K2MgCl4 (P4/mmm)
functional: ML-r²SCAN+rVV10
mean phonon frequency: 150 cm-1